Machine-learning estimates, not calculations

| compound | functional | remark | work of separation [J/m²] |
|---|---|---|---|
| Pd (001) on a SrSnO3 (001) substrate | surrogate r2SCAN+rVV10 | this method failed a lab check: a work of adhesion's change between two substrates | 1.8 |
| Zn(0001) on Al2O3(01−12) (corundum structure) | surrogate r2SCAN+rVV10 | this method failed a lab check: a work of adhesion's change between two substrates | 0.7 |
| orthorhombic V3B4 (110)/marcasite-type NiSb2 (010) junction | surrogate r2SCAN+rVV10 | - | 2.1 |
| D03 LaMg3 (110)/cubic Ir (111) junction | surrogate r2SCAN+rVV10 | - | 3.9 |
| hexagonal BaAg5 (10-10)/hcp Tl (0001) junction | surrogate r2SCAN+rVV10 | - | 1.2 |
| Pnma NaMgF3(001) on R-3c NdAlO3(10-14) | surrogate r2SCAN+rVV10 | - | 2.2 |
| I4/mmm In(001) on P-3m1 SrZn2As2(10-11) | surrogate r2SCAN+rVV10 | this method failed a lab check: work of separation | 0.6 |
| B2 ErMg (110)/rock-salt LiF (100) junction | surrogate r2SCAN+rVV10 | this method failed a lab check: work of separation | 0.5 |
| B2 TiRe (100)/cubic Nb3Ge (100) junction | surrogate r2SCAN+rVV10 | - | 5.6 |
| B2 VTc (100)/tetragonal FeNi (001) junction | surrogate r2SCAN+rVV10 | - | 5.1 |
| orthorhombic Cu3Sn (001)/tetragonal Nb3B2 (111) junction | surrogate r2SCAN+rVV10 | - | 3.5 |
| α-Ti3AlC2 (0001)/cubic CdTe (111)A junction | surrogate r2SCAN+rVV10 | this method failed a lab check: work of separation | 2.4 |